# Properties predicted by machine learning for known or invented materials (not first-principles results)

the Au (100)/Xe (111) interface was studied in ML-r²SCAN+rVV10 (remark: this method failed a lab check), where its work of separation per unit area equals 0.3 J/m^2. Within ML-r²SCAN+rVV10, Im-3m Cs(110) on Cmcm SrSn(111) (remark: this method failed a lab check) is found to have a work of separation per unit area of 0.5 J/m^2. Within ML-r²SCAN+rVV10, P-3m1 MgBr2(0001) on I4/mcm Ta2Si(112), fit 2 (remark: this method failed a lab check) is found to have a work of separation per unit area of 0.4 J/m^2. the BaPdS$_{2}$ (010)/InGaP$_{2}$ (100) [zincblende (110)] interface was studied in ML-r²SCAN+rVV10 (remark: this method failed a lab check), where its work of separation per unit area equals 0.6 J/m^2. Fm-3m NaI(110) on I41/amd GdVO4(100) was studied in ML-r²SCAN+rVV10 (remark: this method failed a lab check), where its work of separation per unit area equals 0.6 J/m^2. Within ML-r²SCAN+rVV10, the Li$_{2}$Te (111)/TbPO$_{4}$ (100) interface (remark: this method failed a lab check) is found to have a work of separation per unit area of 0.6 J/m^2. Within ML-r²SCAN+rVV10, the Cu$_{2}$GeSe$_{3}$ (010)/BiOBr (001) interface (remark: this method failed a lab check) is found to have a work of separation per unit area of 0.2 J/m^2. Within ML-r²SCAN+rVV10, the HfTe$_{2}$ (0001)/Yb (100) interface (remark: this method failed a lab check) is found to have a work of separation per unit area of 1.5 J/m^2. Within ML-r²SCAN+rVV10, the MgAg (110)/TiO$_{2}$ (100) [P4$_{2}$/mnm] interface (remark: this method failed a lab check) is found to have a work of separation per unit area of 1.2 J/m^2. the Si$_{3}$Ge (210) [diamond structure (310)]/BaMoO$_{3}$ (110) interface was studied in ML-r²SCAN+rVV10 (remark: this method failed a lab check), where its work of separation per unit area equals 1.8 J/m^2. Within ML-r²SCAN+rVV10, the Co$_{2}$FeAl (110)/Ti$_{2}$AlN (0001) interface (remark: this method failed a lab check) is found to have a work of separation per unit area of 5.1 J/m^2. Within ML-r²SCAN+rVV10, the LaZn (100)/B$_{4}$C (010) interface (remark: this method failed a lab check) is found to have a work of separation per unit area of 3.8 J/m^2.